Within ML-HSE, Rb6AuBr2Cl3 (C2/m) is found to have a predicted band gap of 4.4 eV.